Properties predicted by machine learning for possibly hypothetical materials (not calculations).

Calculations on cubic Sr₂Ta₂O₇ (Fd3̄m) with ML-r²SCAN yield an ε_∞ (r2SCAN) of 4.59. With ML-r²SCAN+rVV10, we obtain for Pd(100) on top of DyH₂(110) (remark: this method failed a lab check) a work of separation per unit area of 3.30 J/m^2. Calculations on Nb6MnGa (Pm-3) with ML-r²SCAN yield an unscreened plasma frequency of 2.94 eV. Calculations on monoclinic C₂H₆CuISe (Cm) with ML-r²SCAN+rVV10 yield a m_e* of 0.78 m₀. Calculations on the a-Ca₀.₆Ti₀.₄O₁.₀₂N₀.₂₅–Si interface with ML-r²SCAN with hybrid band edges (remark: a learned potential made the glass; this method failed a lab check) yield an electron tunneling barrier of 1.11 eV. With ML-r²SCAN+rVV10, we obtain for orthorhombic Y₄SeO₅ (Immm) an effective mass of a hole (m*_h) of 0.98 m₀. Calculations on monolayer BiOBr on a Sb(0001) electrode with ML-r²SCAN+rVV10 with HSE06 band edges (remark: this method failed a lab check) yield a Schottky barrier Φ_n of -0.19 eV. With ML-r²SCAN+rVV10, we obtain for orthorhombic Cu₅(BO₃)Se (Pnma) (300 K) a lattice thermal conductivity κ_pure of isotopically pure material of 0.88 W/(m K). With ML-r²SCAN, we obtain for a CuIn/a-ZrO₂ stack (remark: a learned potential made the glass) an unrelaxed W_sep of 0.41 J/m^2. With ML-r²SCAN+rVV10, we obtain for monoclinic CdScTeS (Pm) a ΔH_f of -1.21 eV per atom. Calculations on Mg2SnSiAs4 (I-4) with ML-r²SCAN yield a bulk elastic modulus of 59 GPa. Calculations on HfRh on ZnO(0001) with ML-r²SCAN yield a specific interfacial energy of -3.39 J/m^2. With ML-r²SCAN+U, we obtain for tetragonal CaAsFeO₄ (P4₁22) a m_e* of 16.5 m₀. With ML-r²SCAN, we obtain for the (0001) trigonal Ir₃PtIn₂ surface (P3̄m1) a specific surface energy of 1.39 J/m^2. With ML-r²SCAN with hybrid band edges, we obtain for the a-Mg₀.₆Ti₀.₄O₁.₄–4H-SiC interface (remark: a learned potential made the glass; this method failed a lab check) an electron tunneling barrier of -0.03 eV. Calculations on trigonal NiCr₅O₉ (P3̄) with ML-r²SCAN+U yield a bulk elastic modulus of 221 GPa. Calculations on orthorhombic SmB₃S₆ (Pca2₁) with ML-r²SCAN yield a modulus of rigidity of 46.0 GPa. With ML-r²SCAN+rVV10, we obtain for monolayer WSe₂ on a Pt(111) electrode an unrelaxed work of adhesion of 0.94 J/m^2. Calculations on tetragonal Y₂ScAg₂ (P4/mbm) with ML-r²SCAN yield a ΔH_f of -0.19 eV per atom. With ML-HSE06 with spin–orbit coupling, we obtain for trigonal ZnGeSe₂ (P3m1) a m_e* of 0.29 m₀. With ML-r²SCAN+U+rVV10, we obtain for trigonal HfMnBr₆ (P3̄1m) (300 K) a lattice thermal conductivity κ_pure of isotopically pure material of 1.13 W/(m K). With an ML model of a learned potential, we obtain for glassy Si₀.₅₉La₀.₂₇Ti₀.₁₄O₁.₈₆ a mass density of 3.61 g/cm3. With ML-r²SCAN, we obtain for the (103) surface of Ho2O2S (I4/mmm) a specific surface energy of 0.96 J/m^2. Calculations on triclinic Li₂YU₃V₃O₁₉ (P1̄) with ML-r²SCAN (remark: without LO-TO splitting) yield a maximum zone-center phonon frequency (no LO-TO splitting) of 977 cm^-1.